Q: What does ML-r2SCAN meta-GGA give for a Ta/HfSiO4 gate stack, interfacial oxygen 7 nm⁻² (remark: a learned potential made the glass)?
A: The rigid work of separation is 1.44 J/m^2.

Q: What does ML-r2SCAN+rVV10 give for a-YSiOxNy (Y:Si = 50:50, O:N = 35:65) (remark: a learned potential made the glass)?
A: The Young's modulus (Y) is 138 GPa.

Q: What does ML-r2SCAN+rVV10 with HSE06 band edges give for a W (110)/Li3PO4 (010) stack?
A: The electron injection barrier is 3.84 eV.

Q: What does ML-r2SCAN meta-GGA give for the (101) surface of CaRuBi3 in Pnma?
A: The γ_surf is 0.52 J/m^2.